Estimates, from a fitted model

For each compound: ML-estimated lattice part of the thermal conductivity [W/(m K)]; ML-estimated volume per atom [Å³]; ML-estimated bulk modulus B [GPa]; ML-estimated highest phonon frequency [THz]; ML-estimated thermal conductivity [W/(m K)]
Rb(ZnSn)2 1.8 26.6 35.0 5.38 26.1
CrAs0.8Sb0.2 [P63/mmc] 7.1 16.43 99 8.62 6.0
BaZn2Bi2 1.5 29.6 42.6 4.67 1.48
Ce0.8736Nd0.0364Fe4Sb11.97 1.5 22.3 89 7.75 1.88
Cd3As1.73P0.27 0.8 24.9 58 7.97 1.53
Ta0.81CoSb0.96Mn0.04 3.0 17.55 151 8.64 4.36
Sr2MnSb2 1.5 32.2 37.6 6.15 1.65
MgO4Rb6 1.3 22.2 32.7 12.0 1.09
YbCd2Bi2 1.6 29.5 43.5 3.95 1.95
CrSb0.3As0.7 7.1 16.73 100 8.48 6.5
Ca0.92Fe3.84Sb12.04Ru0.16 1.5 22.4 90 7.71 1.65
Rb2Sn(PSe3)2 0.53 30.4 16.8 14.2 0.62
orthorhombic ZrPtGe0.96Al0.04 [Pnma] 5.7 16.93 182 8.39 3.49
tetragonal BaCuS2 [I-42d] 1.2 22.9 53 10.1 1.18
Br9Pt4 3.1 27.2 18.0 7.50 2.59
Ba0.92Fe3.96Ru0.04Sb12.04 1.9 22.9 91 7.39 1.89